Values estimated by a neural network for real and hypothetical materials.

amorphous SiO2-B2O3-Y2O3 (20.1 mol% B2O3 and 5.7 mol% Y2O3, balance SiO2) / ML-r2SCAN+rVV10 (remark: a learned potential made the glass) / Young's modulus 52.7 GPa
Fd-3m PrMg2(100) on Pnma Co2Si(001) / ML-r2SCAN+rVV10 (remark: this method failed a lab check) / work of separation 3.03 J/m²
Mg3Rh2Ga4 (space group C2/m), Ga and Rh on each other's sites, charge: 0 / ML-r2SCAN meta-GGA / energy to exchange two nearby atoms 0.85 eV
Li2BTe (space group C2/m), (100) surface / ML-DFT (PBEsol) / work function 3.51 eV
InP/Hg0.0625Zn0.9375Se on GaAs0.25Sb0.75(001) / ML-HSE06 + SOC (remark: this method failed a lab check) / hole barrier from the first layer into the second 0.18 eV
Ce4NSe3Cl3 (space group Cmc21), (010) surface, from the bulk band edges / ML-r2SCAN meta-GGA / ionization potential 4.45 eV
amorphous Si39Ta36Al25 oxynitride with 25% N / ML-r2SCAN meta-GGA (remark: a learned potential made the glass) / predicted gap with tail states 2.70 eV
AlSiO3 (space group P-31m), Ti_O / ML-HSE06 hybrid DFT (remark: further charges may be stable) / transition level above valence band (+1/0) 3.09 eV
BeSb2 (space group C2/c), neutral Be vacancy, Be-rich / ML-r2SCAN meta-GGA / formation energy 1.55 eV
SnTiO4 (space group P2/c), (110) surface / ML-r2SCAN meta-GGA / ionization potential 7.82 eV
Rh15GaGe4 (space group P4/mmm) / ML-r2SCAN meta-GGA / formation energy -0.31 eV per atom
amorphous Sb8Se78Te14 / ML-r2SCAN+D3 (remark: a learned potential made the glass) / predicted gap without tail states 1.17 eV
Im-3m Nb(110) on Fm-3m Ir(100), fit 3 / ML-r2SCAN+rVV10 (remark: this method failed a lab check) / work of separation 6.59 J/m²
orthorhombic HfSi2 (010)/monoclinic ScAl3N4 (010) [wurtzite (11-20)] contact / ML-r2SCAN+rVV10 with HSE06 band edges (remark: this method failed a lab check) / electron barrier 1.84 eV
La2Ni3PtGa4 (space group P-4m2) / ML-r2SCAN meta-GGA / plasma frequency 4.08 eV
Ag4Pt3O8 (space group R32), (01-12) surface / ML-r2SCAN+U / ionization potential 5.59 eV